Calculated results with some random noise added

| Formula | Space group | Case | Method | Remark | Result |
|---|---|---|---|---|---|
| monoclinic HfO2 | - | single Ca atom replacing Hf in the first coordination shell of Sr on the Hf sublattice | approximate HSE06 | the host may rearrange around Ca_Hf–Sr_Hf(-2) | transition level above valence band (-2/-4) 1.93 eV |
| Al2O3 | R-3c | W migration by the interstitial mechanism, corundum, charge +2, unpaired electrons: 2 | approximate r2SCAN | 1 of the search's elastic bands or relaxations gave no result, which could hide a lower path | activation energy for migration (along [0 0 1]) 3.37 eV |
| 4H-SiC | - | nearest-neighbour pair of P substituting for C and a single Si vacancy | approximate HSE06 | P_C–v_Si(-1) can rearrange into a lower defect; P_C–v_Si can rearrange into a lower defect; v_Si can rearrange into a lower defect | binding energy (positive if they attract) (P_C(+1) + v_Si(-2) → P_C–v_Si(-1)) 3.7 eV |